Machine-learning estimates, not calculations

At the estimated r²SCAN level, Se migration by the interstitial mechanism in HfO2 (space group P21/c) (monoclinic, charge +2) shows a migration barrier of 2.73 eV. At the ML-estimated HSE level, As on Ga's site next to Nb on Ga's site in zinc-blende GaAs (space group F-43m) shows an Eb (positive if bound) for As_Ga (q = 0) + Nb_Ga (q = 0) → (As_Ga-Nb_Ga) (q = 0) of 0.33 eV. At the surrogate HSE level, the N interstitial complexed with a substitutional As impurity at the S site in molybdenite (moly disulfide) (space group P63/mmc) shows an Eb (positive if bound) for As_S (q = -1) + N_i (q = 0) → (As_S-N_i) (q = -1) of 0.27 eV. According to estimated r²SCAN, Ba migration by the vacancy mechanism in AlN (space group P63mc) (wurtzite, on Al's site, paired with a vacancy of Al, charge -4) has a migration barrier of 3.04 eV. At the surrogate HSE level, a substitutional W impurity at the Sr site complexed with a substitutional Al impurity at the Ti site in antiferrodistortive strontium titanium trioxide (remark: shallow levels aren't counted) shows a (+3/+2) charge transition level above the VBM of 1.9 eV. At the estimated r²SCAN level, S_i diffusion in garnet Y3Al5O12 (space group Ia-3d) (doubly positive) shows a migration barrier of 1.21 eV. According to surrogate HSE, Be on a lattice site complexed with B on a lattice site in diamond cubic elemental silicon (remark: shallow levels aren't counted) has a (−1/−2) charge transition level above the VBM of 0.37 eV. At the estimated HSE level, a substitutional vanadium impurity at the Si site complexed with a substitutional Al impurity at the C site in 4H-carborundum (space group P63mc) shows an Eb (positive if bound) for neutral defects of 1.46 eV. At the surrogate HSE level, a substitutional Mg impurity at the Zr site complexed with a substitutional Ge impurity at the Zr site in ordered Hf0.5Zr0.5O2 (space group Pc) (atomically ordered alloy) shows an Eb (positive if bound) for Ge_Zr (q = -2) + Mg_Zr (q = -2) → (Ge_Zr-Mg_Zr) (q = -4) of -0.26 eV. At the estimated HSE level, S migration by the interstitial mechanism in Sc2O3 (space group Ia-3) (bixbyite, charge +2) shows a migration barrier of 1.65 eV. According to surrogate HSE, the Cr interstitial complexed with O on the Al site in theta-aluminum(III) oxide (remark: shallow levels aren't counted) has a (+1/0) charge transition level above the VBM of 2.94 eV. At the surrogate r²SCAN level, Sb migration by the vacancy mechanism in ZrO2 (space group P42/nmc) (tetragonal, on Zr's site, paired with a vacancy of Zr, charge -3) shows a migration barrier of 3.27 eV. At the ML-estimated HSE level, Mg on Ga's site next to interstitial Be in β-Ga2O3 (space group C2/m) shows an Eb (positive if bound) for Mg_Ga (q = -1) + Be_i (q = +2) → (Mg_Ga-Be_i) (q = +1) of 1.16 eV. At the ML-estimated HSE level, Ga_i diffusion in zinc-blende ZnTe (space group F-43m) (singly positive) shows a migration barrier of 1.01 eV. At the surrogate HSE level, a substitutional Nb impurity at the Si site complexed with a substitutional Hf impurity at the Si site in sinoite (disilicon dinitride oxide) shows an Eb (positive if bound) for Hf_Si (q = 0) + Nb_Si (q = -1) → (Hf_Si-Nb_Si) (q = -1) of 0.5 eV. According to estimated HSE, a substitutional W impurity at the Y site complexed with a substitutional Ge impurity at the Y site in bixbyite yttrium sesquioxide (remark: shallow levels aren't counted) has a (+2/0) charge transition level above the VBM of 3.39 eV.